Estimates for ideal, clean interfaces

We ran surrogate r2SCAN+rVV10 on Pm-3m MgAu(110) on I4/mcm V5Si3(100) and found that its work of separation W_sep is 2.73 J/m².

We ran surrogate r2SCAN+rVV10 on the Pm3̄m NbIr₃ (110)/R32 Ni₃Se₂ (101̄1) interface and found that its work of separation W_sep is 2.8 J/m².

We ran surrogate r2SCAN+rVV10 on the Fm3̄m Ir₂P (100)/P3̄m1 CaZn₂P₂ (101̄1) interface (remark: this method failed a lab check: work of separation) and found that its work of separation W_sep is 2.6 J/m².

We ran surrogate r2SCAN+rVV10 on the Cmcm Pd₃S (001)/Fd3̄m Ca₂Nb₂O₇ (110) interface (remark: this method failed a lab check: work of separation) and found that its work of separation W_sep is 0.64 J/m².

We ran surrogate r2SCAN+rVV10 on the F4̄3m ZnSe (110)/Fm3̄m Li₂O (111) interface and found that its work of separation W_sep is 0.27 J/m².

We ran surrogate r2SCAN+rVV10 on the Pnma Ir₃Si₄ (100)/Imm2 Cu₂GeTe₃ (010) interface and found that its work of separation W_sep is 1.52 J/m².

We ran surrogate r2SCAN+rVV10 on the P6₃/mmc Re (101̄0)/P3̄m1 TiS₂ (0001) interface (remark: this method failed a lab check: work of separation) and found that its work of separation W_sep is 2.26 J/m².

We ran surrogate r2SCAN+rVV10 on the Cmcm TaB (111)/P4/mbm Hf₃Ge₂ (100) interface and found that its work of separation W_sep is 3.87 J/m².

We ran surrogate r2SCAN+rVV10 on the P6₃/mcm Zr₅Si₃ (101̄0)/P6/mmm HfB₂ (101̄1) interface and found that its work of separation W_sep is 4.03 J/m².

We ran surrogate r2SCAN+rVV10 on the Fm3̄m BaO (100)/Fm3̄m NaF (100) interface and found that its work of separation W_sep is 0.35 J/m².

We ran surrogate r2SCAN+rVV10 on the Fm3̄m Co₂MnSi (111)/Fm3̄m PtSn₂ (111) interface and found that its work of separation W_sep is 2.69 J/m².

We ran surrogate r2SCAN+rVV10 on the R3̄m PtCoO₂ (0001)/Cmcm ZrSi₂ (010) interface and found that its work of separation W_sep is 6.18 J/m².